Estimates, from a fitted model

For each compound: ML-estimated C12 [GPa]; ML-estimated thermal conductivity [W/(m K)]; ML-estimated bulk modulus [GPa]; ML-estimated volume per atom [Å³ per atom]
hexagonal Ir₀.₉₂Os₀.₀₈ (P6₃/mmc, #194) 230 89 350 14.14
cubic Al₀.₈Ni₅.₀₅₆Pt₁.₂₆₄W₀.₈₈ (Pm-3m, #221) 180 18.7 230 12.15
Mn₀.₉₈Mg₀.₀₀₉₆Ba₀.₀₀₀₄Ca₀.₀₁CO₃ 90 3.91 110 10.36
SnPt2 170 38.5 180 17.88
CaNi3Sn2 72 21.7 100 17.71
CrFeCu (Fm-3m) 120 24.8 140 12.28
rhombohedral Nb₃.₃₂Fe₉.₆₈ (R-3m, #166) 130 16.9 190 12.85
Gd₂Pb₂Se₇ 35 0.76 51 26.4